Approximate values: calculated results with some random noise added.

[approximate DFT-HSE06] The binding energy (positive means attraction) for neutral defects for a defect pair of a Ga dopant on a Mg site and an Al dopant on a Mg site in MgO (magnesia) is 1.03 eV.
Within the approximate DFT-HSE06 approximation, the binding energy (positive means attraction) for neutral defects for a defect pair of a Ga dopant on a Zn site and an Al dopant on a Zn site in ZnO (zinc(II) oxide) takes the value about -0.69 eV.
Property: binding energy (positive means attraction) for neutral defects; system: a defect pair of an interstitial O atom and N at a substitutional site in Si (silicon); approximate DFT-HSE06 value: 1.03 eV.
Based on approximate DFT-HSE06, the binding energy (positive means attraction) for neutral defects for a defect pair of an interstitial H atom and a Si dopant on a Ga site in GaP (gallium(III) phosphide) is estimated at 2.7 eV.
With the approximate DFT-HSE06 functional, the binding energy (positive means attraction) for neutral defects for a defect pair of Sb at a substitutional site and Al at a substitutional site in Ge (germanium) works out to 1.08 eV.
In the approximate DFT-HSE06 description of a defect pair of an interstitial H atom and a Zr dopant on a Hf site in monoclinic hafnium dioxide (P21/c, No. 14), the binding energy (positive means attraction) for neutral defects is 0.5 eV.
Result for a defect pair of a N-on-O antisite defect and a C dopant on a N site in Si2N2O (disilicon dinitride oxide) (Cmc21, No. 36), approximate DFT-HSE06 level, binding energy (positive means attraction) for neutral defects: 0.4 eV.
According to approximate DFT-HSE06, the binding energy (positive means attraction) for neutral defects for C on As's site next to Si on Al's site in zinc-blende AlAs (F-43m) equals about 2.18 eV.
Q: What is the approximate DFT-HSE06 binding energy (positive means attraction) for neutral defects for a defect pair of a N dopant on an O site and a Mg dopant on a Zr site in monoclinic zirconium oxide (P21/c, No. 14)? A: about 3.0 eV.
We report the approximate DFT-HSE06 binding energy (positive means attraction) for neutral defects for a defect pair of a Si-on-N antisite defect and an Al dopant on a Si site in beta-silicon nitride as 2.97 eV.
The approximate DFT-HSE06 data give the binding energy (positive means attraction) for neutral defects for a defect pair of a Sb dopant on a Ge site and an Al dopant on a Ge site in argutite (germanium oxide) as 3.6 eV.
